Estimates for ideal, clean interfaces

We ran ML-estimated r2SCAN+rVV10 on I41/amd YSi2(103) on R-3m Sb(0001) and found that its work of interfacial separation is 0.58 J/m².

When monoclinic CuAl(10-1)/α-SrUO4(01-12) is calculated with ML-estimated r2SCAN+rVV10 (remark: this method failed a lab check: work of separation), the work of interfacial separation is 1.67 J/m².

We ran ML-estimated r2SCAN+rVV10 on orthorhombic Cs2S3(010)/orthorhombic La3TaO7(100) and found that its work of interfacial separation is 0.96 J/m².

When NiAl(110) on LaOCl(001) (matlockite structure) is calculated with ML-estimated r2SCAN+rVV10 (remark: this method failed a lab check: a work of adhesion's change between two substrates), the work of separation (WoS) is 0.31 J/m².